K₈SnSe₆(110) (Pmn2₁, #31), from the bulk band edges
functional: ML-HSE06
VBM depth below vacuum: 4.05 eV

Ba(SCN)Cl (P2₁/m, #11)
functional: ML-HSE06
predicted band gap: 5.39 eV

K₃CuO₂(120) (Pnnm, #58), from the bulk band edges
functional: ML-HSE06
VBM depth below vacuum: 2.79 eV

CaPt₅Ga(301) (Pnma, #62)
functional: ML-r2SCAN
specific surface energy: 1.49 J/m²

Ca₂P₂O₇(20-1) (C2/m, #12)
functional: ML-RPBE
adsorption energy of CO calculated with the RPBE functional: -0.10 eV

amorphous W66Mo24La10
functional: ML-r2SCAN
remark: a learned potential made the glass
density (d): 14.56 g/cm^3

K₂Te (110) (Fm-3m) on top of PbTiO₃ (100) (Pm-3m)
functional: ML-r²SCAN+rVV10 with HSE06 band edges
Ev(K₂Te) - Ev(PbTiO₃): 1.45 eV

β-Al1.5In0.5O3/β-Al0.25In0.5Ga1.25O3 on β-Ga2O3(010)
functional: an ML model of a dielectric-dependent hybrid+SOC
remark: this method failed a lab check
Ec(β-Al₀.₂₅In₀.₅Ga₁.₂₅O₃) - Ec(β-Al₁.₅In₀.₅O₃): -1.12 eV

Co2GeO4 (Pnma), (100) surface
functional: ML-r²SCAN+U
specific surface energy: 0.85 J/m²

NH₄FeBr₃(001) (P1, #1)
functional: ML-r2SCAN
specific surface energy: 0.09 J/m²

RbCl (110) (Fm-3m) on top of Rb₂PtS₂ (011) (Immm)
functional: ML-r²SCAN+rVV10 with HSE06 band edges
Ev(RbCl) - Ev(Rb₂PtS₂): -3.37 eV

amorphous B₀.₆₅Ge₀.₂₇Y₀.₀₈O₁.₀₉N₀.₃₆₃
functional: ML-r2SCAN
remark: a learned potential made the glass
ε(0): 6.23

Cu₂Si₂O₅ (Ccc2, #37)
functional: ML-r²SCAN+U
incompressibility: 39.0 GPa

Sr2MgCd3Ge3 (Pmmm)
functional: ML-r2SCAN
resistivity ρ at 300 K: 55 uOhm cm

ZrSI (Pmmn)
functional: an ML model of the bands' velocities (r²SCAN, with PBEsol's spin-orbit correction)
r2SCAN plasma frequency: 3.03 eV

MgMoIr₂ (I4/mmm, #139)
functional: ML-r2SCAN
remark: without LO-TO splitting
ω_max(Γ): 290 1/cm

HfSn/AlGaSb₂ (001)
functional: ML-r²SCAN with HSE06 band edges
remark: this method failed a lab check
ΦBn: 0.41 eV

β-AlIn0.25Ga0.75O3/β-AlIn0.5Ga0.5O3 on β-In0.5Ga1.5O3(010)
functional: an ML model of a dielectric-dependent hybrid+SOC
remark: this method failed a lab check
Ec(β-AlIn₀.₅Ga₀.₅O₃) - Ec(β-AlIn₀.₂₅Ga₀.₇₅O₃): -0.43 eV

Hf₇PO₁₆(100) (P1, #1)
functional: ML-r2SCAN
specific surface energy: 1.20 J/m²

Au₃NbTe₄ (P-43m, #215)
functional: ML-r²SCAN+rVV10
incompressibility: 35.0 GPa

Th₆Zn₂Ga₃Ge₈(012) (Pmma, #51)
functional: an ML model of the study of adsorption in HSE06 (starting from r²SCAN+rVV10's structures)
energy of adsorption of CO from the Heyd–Scuseria–Ernzerhof (HSE06) functional: -1.16 eV

SrSn2Ag (Cmcm), neutral Ag vacancy, Ag-rich
functional: ML-r2SCAN
ΔEf: 0.51 eV

amorphous Ti1O1.22N0.52 on monolayer WS2
functional: ML-r²SCAN with hybrid band edges
remark: a learned potential made the glass; this method failed a lab check
electron injection barrier: -0.04 eV

crystalline PtW electrode on a-ZrO₂
functional: ML-r2SCAN
remark: a learned potential made the glass
work of adhesion Wad for rigid separation: 3.04 J/m²

MnTiO₄ (P2/c, #13), Mn-site Nb
functional: ML-DD-RSH-CAM
remark: further charges may be stable
charge-state transition level (+1/0) referenced to the VBM: 2.93 eV

Si-terminated Mo₅Si₃ (110)–TiN (001) interface
functional: ML-r²SCAN+rVV10
remark: this method failed a lab check
interfacial cleavage energy: 1.62 J/m²

Ti-terminated Ti₅Si₃ (0001)–Ir (001) interface
functional: ML-r²SCAN+rVV10
remark: this method failed a lab check
interfacial cleavage energy: 5.52 J/m²

CdO–InₓAl₁₋ₓN (x = 0.0625) heterointerface on a (0001) ZnO substrate
functional: ML-HSE06+SOC
remark: this method failed a lab check
Ev(CdO) - Ev(In₀.₀₆₂₅Al₀.₉₃₇₅N): 0.79 eV

GaAs₁₋ₓPₓ (x = 0.4375)–Al₀.₃₇₅Ga₀.₆₂₅As₀.₀₆₂₅P₀.₉₃₇₅ heterointerface on a (001) AlP substrate
functional: ML-HSE06+SOC
remark: this method failed a lab check
Ev(GaAs₀.₅₆₂₅P₀.₄₃₇₅) - Ev(Al₀.₃₇₅Ga₀.₆₂₅As₀.₀₆₂₅P₀.₉₃₇₅): 0.60 eV

Re (P6₃/mmc, #194), dilute-limit Si incorporation
functional: ML-r2SCAN
heat of solution ΔH_sol from the pure element: 0.02 eV

RbH₂PO₄ (P2₁/m, #11), one phosphorus and one rubidium atom with their lattice sites swapped, charge: 0
functional: ML-r2SCAN
total energy change on exchanging the positions of two nearby atoms: 6.64 eV

Ba3MgTaVO9 (P3m1)
functional: ML-r2SCAN
shear modulus G: 75 GPa